YZr4O3N3I4 (Pmm2) was studied in ML-r2SCAN+rVV10, where its mass density equals 5.3 g/cm^3.
Within ML-DFT-r2SCAN, Pr3SNSe2 (C2/m, No. 12) (T = 300 K) is found to have a lattice component of thermal diffusivity of 1.9 mm²/s.
Within ML-DFT-r2SCAN, MgMn3V3FeC2 (Cmcm, No. 63) is found to have a magnetic moment per atom of 0.00 μ_B/atom.
CdH2 (Pnma, No. 62) was studied in ML-DFT-r2SCAN, where its gap to the next-higher conduction band equals 0.6 eV.